Properties predicted by machine learning for known or invented materials (not simulated directly).

Task: estimate the ML-r2SCAN with spin–orbit coupling result for YPa₃N₆ (#11).
Answer: valence-band spin-splitting coefficient α 0.0000 eV Å

Task: estimate the ML-r2SCAN with spin–orbit coupling result for Ta₈Br₂₁Cl₃O₈ (#63).
Answer: valence-band spin-splitting coefficient α 0.0000 eV Å

Task: estimate the ML-r2SCAN with spin–orbit coupling result for SbInWO6 (P-31c).
Answer: valence-band spin-splitting coefficient α 0.0000 eV Å

Q: What does ML-r2SCAN with spin–orbit coupling give for Sr₇F₁₂I₂ (#174)?
A: The valence-band spin-splitting coefficient α is 0.0820 eV Å.

Task: estimate the ML-r2SCAN with spin–orbit coupling result for CsCu₂ICl₂ (#11).
Answer: valence-band spin-splitting coefficient α 0.0000 eV Å

Q: What does ML-r2SCAN with spin–orbit coupling give for SrScAlTiO₆ (#15)?
A: The valence-band spin-splitting coefficient α is 0.0000 eV Å.

Q: What does ML-r2SCAN with spin–orbit coupling give for Pb10H6Br6O3 (P-1)?
A: The valence-band spin-splitting coefficient α is 0.0000 eV Å.

Task: estimate the ML-r2SCAN with spin–orbit coupling result for Ba₅MgSiSe₆S₂ (#14).
Answer: valence-band spin-splitting coefficient α 0.0000 eV Å

Task: estimate the ML-r2SCAN with spin–orbit coupling result for (H₃O)HMoO₄ (#14).
Answer: valence-band spin-splitting coefficient α 0.0000 eV Å

Q: What does ML-r2SCAN with spin–orbit coupling give for C₁₃H₆Se₁₂ (#2)?
A: The valence-band spin-splitting coefficient α is 0.0000 eV Å.

Task: estimate the ML-r2SCAN with spin–orbit coupling result for Rb2PdPt2S4 (Fmmm).
Answer: valence-band spin-splitting coefficient α 0.0000 eV Å

Task: estimate the ML-r2SCAN with spin–orbit coupling result for Li₂ZnSiTe₄ (#121).
Answer: valence-band spin-splitting coefficient α 0.1728 eV Å

Task: estimate the ML-r2SCAN with spin–orbit coupling result for LiCd₂Cl₅ (#11).
Answer: valence-band spin-splitting coefficient α 0.0000 eV Å

Q: What does ML-r2SCAN with spin–orbit coupling give for niobium oxide trifluoride (#136)?
A: The valence-band spin-splitting coefficient α is 0.0000 eV Å.

Task: estimate the ML-r2SCAN with spin–orbit coupling result for CoGeTe3 (R-3).
Answer: valence-band spin-splitting coefficient α 0.0000 eV Å

Q: What does ML-r2SCAN with spin–orbit coupling give for LiCe₂Y₂TlSe₈ (#74)?
A: The valence-band spin-splitting coefficient α is 0.0000 eV Å.

Task: estimate the ML-r2SCAN with spin–orbit coupling result for BaSe2O5 (Pbca).
Answer: valence-band spin-splitting coefficient α 0.0000 eV Å

Q: What does ML-r2SCAN with spin–orbit coupling give for InSiSe₃ (#162)?
A: The valence-band spin-splitting coefficient α is 0.0000 eV Å.

Task: estimate the ML-r2SCAN with spin–orbit coupling result for KNbO₂F₂ (#14).
Answer: valence-band spin-splitting coefficient α 0.0000 eV Å

Task: estimate the ML-r2SCAN with spin–orbit coupling result for Zn(PF6)F (Immm).
Answer: valence-band spin-splitting coefficient α 0.0000 eV Å

Q: What does ML-r2SCAN with spin–orbit coupling give for La₃LuO₆ (#148)?
A: The valence-band spin-splitting coefficient α is 0.0000 eV Å.

Q: What does ML-r2SCAN with spin–orbit coupling give for Ca2Sb2O7 (Fd-3m)?
A: The valence-band spin-splitting coefficient α is 0.0000 eV Å.

Q: What does ML-r2SCAN with spin–orbit coupling give for NaBrF₂ (#194)?
A: The valence-band spin-splitting coefficient α is 0.0000 eV Å.

Q: What does ML-r2SCAN with spin–orbit coupling give for Ca3TeO6 (R-3)?
A: The valence-band spin-splitting coefficient α is 0.0000 eV Å.